the orthorhombic SnS (100)/cubic CdS (100) heterojunction was studied in ML-r2SCAN+rVV10 with HSE06 band edges, where its valence band offset (SnS relative to CdS) equals 0.99 eV.

Within ML-HSE06 hybrid DFT, monoclinic Br6CuU (No. 5) is found to have an estimated energy gap of 1.87 eV.

The (102) face of triclinic cesium metagermanate (No. 2) was studied in ML-r2SCAN meta-GGA, where its ionization potential equals 3.72 eV.

Within ML-DD-r2SCANH with spin-orbit coupling, triclinic AlO18Si7V (No. 1) is found to have an estimated energy gap of 7.63 eV.

The (11-20) face of trigonal O2RaSe2SrZn2 (No. 156) was studied in ML-r2SCAN meta-GGA, where its specific surface energy equals 0.55 J/m^2.

V_O migration in rhombohedral calcium titanate (No. 160) (ion charge: -2, path: the easiest) was studied in ML-r2SCAN on a learned potential's paths, where its migration energy ΔEm equals 0.47 eV.

Within ML-r2SCAN with HSE06 band edges, Ca on La's site in LaOF (P4/nmm) (in the growth that favours it most) (remark: further charges may be stable) is found to have a formation energy ΔEf with the Fermi level at the center of the bandgap of -0.40 eV.

Within ML-r2SCAN+rVV10 with HSE06 band edges, the tetragonal AgAlS2 (110)/cubic CsAu (110) heterojunction is found to have a valence band offset (AgAlS2 relative to CsAu) of -1.23 eV.

monoclinic BaIO2P (No. 11) was studied in ML-HSE06 hybrid DFT, where its estimated energy gap equals 4.23 eV.

Within an ML model of a learned potential, a-Ge0.27Si0.12As0.2Te0.36Se0.05 is found to have a mass density ρm of 4.81 g/cc.

The (0001) face of hexagonal BiK18P5 (No. 187) (from the bulk band edges) was studied in ML-HSE06 hybrid DFT, where its ionization potential equals 2.09 eV.

rhombohedral Li2Se3Sn2 (No. 166) was studied in ML-HSE06+D3, where its total (electronic + ionic) dielectric constant equals 119.

a body-centered cubic Na (110)/monoclinic NbSb2 (001) junction was studied in ML-r2SCAN+rVV10 (remark: this method failed a lab check), where its work of separation equals 1.54 J/m^2.

a triclinic Ca2V2O7 (101)/ferroelectric orthorhombic HfO2 (100) junction was studied in ML-r2SCAN+rVV10 (remark: this method failed a lab check), where its work of separation equals 1.16 J/m^2.

Within ML-r2SCAN+rVV10, orthorhombic Bi2PtSr6 (No. 71) is found to have an estimated energy gap of 0.00 eV.

The (301) face of tetragonal InY2Zn2 (No. 127) was studied in ML-RPBE, where its H adsorption energy (RPBE) equals -0.67 eV.

In0.9375Al0.0625As0.5625P0.4375/GaAs, coherently strained to (001)-oriented In0.0625Al0.875Ga0.0625As was studied in ML-HSE06 + SOC (remark: this method failed a lab check), where its valence band offset (In0.9375Al0.0625As0.5625P0.4375 relative to GaAs) equals 0.00 eV.

Within ML-r2SCAN+rVV10, Pnma NaMgF3(010) on Fm-3m NdSe(100) (remark: this method failed a lab check) is found to have a work of separation of 0.84 J/m^2.

Within ML-r2SCAN+D3, a-Sn0.1Si0.59As0.11Se0.2 (remark: a learned potential made the glass) is found to have an estimated band gap excluding tail states of 1.52 eV.

Within ML-r2SCAN+rVV10, monoclinic Cd2MnNbS5 (No. 5) is found to have an E_f of -0.87 eV per atom.

Within ML-r2SCAN meta-GGA, LaAgOSe (P4/nmm) is found to have a total (electronic + ionic) dielectric constant of 23.0.

Within ML-r2SCAN+U, tetragonal MgMnO8Se2 (No. 119) is found to have an effective mass of holes of 7.4 m_e.

Within ML-r2SCAN meta-GGA, monoclinic Am2C9Hf5 (No. 12) is found to have an estimated energy gap of 0.00 eV.

monoclinic Ge4Sc2V3 (No. 14) was studied in ML-r2SCAN meta-GGA, where its elastic shear modulus equals 94 GPa.

orthorhombic BrMg2N (No. 62) was studied in ML-r2SCAN meta-GGA, where its direction-averaged phonon thermal conductivity of the isotopically pure crystal at 300 K from the Boltzmann transport equation with r2SCAN equals 3.7 W/m-K.

a cubic Sr3SnO (110)/cubic FeSi (100) junction was studied in ML-r2SCAN+rVV10 (remark: this method failed a lab check), where its work of separation equals 1.54 J/m^2.

monoclinic BaCdF16Ti3 (No. 15) was studied in ML-r2SCAN meta-GGA, where its total (electronic + ionic) dielectric constant equals 10.1.

the rhombohedral Al2O3 (0001)/cubic PbTiO3 (100) heterojunction was studied in ML-r2SCAN+rVV10 with HSE06 band edges, where its valence band offset (Al2O3 relative to PbTiO3) equals -1.24 eV.

Within ML-r2SCAN meta-GGA, tetragonal Co4GaMn3 (No. 139) is found to have a Drude plasma frequency of 2.80 eV.

amorphous Ge54Al46 oxide was studied in ML-r2SCAN meta-GGA (remark: a learned potential made the glass), where its formation energy equals -2.53 eV per atom.

Within ML-r2SCAN+rVV10, a cubic Laves phase NdMg2 (100)/cubic ZnS (100) junction (remark: this method failed a lab check) is found to have a work of separation of 2.24 J/m^2.

Within ML-HSE06 hybrid DFT, hydrogen in an interstitial position in tetragonal platinum(II) sulfide (remark: further charges may be stable) is found to have a charge-state transition level (+1/0) referenced to the VBM of 1.62 eV.